# Surrogate-model predictions for possibly hypothetical materials (not first-principles results)

ML-r²SCAN+rVV10 with HSE06 band edges run on monolayer SnSe on RhTe2 (remark: this method failed a lab check) finished: n-type Schottky barrier height = 1.31 eV
ML-r²SCAN run on BaTaF₇ in P2₁/m finished: elastic shear modulus = 21.9 GPa
ML-r²SCAN run on K2ZnPt2O6 in P4/ncc finished: ΔEf = -1.16 eV/atom
ML-HSE run on Tl2O2 in Immm finished: ε∞ = 6.24
ML-r²SCAN+rVV10 run on Cs2HfS3 in Cmcm finished: electron effective mass = 0.72 mₑ
ML-r²SCAN+rVV10 run on Sn₂TaF₉ in P2₁3, (110) facet, from the bulk band edges finished: valence band maximum below the vacuum level = 7.89 eV
ML-r²SCAN with HSE06 band edges run on TiCu contact to AlGaN₂(000-1) (remark: this method failed a lab check) finished: n-type Schottky barrier height = 1.27 eV
ML-HSE run on GaCl₃ in R-3 finished: ε∞ = 3.28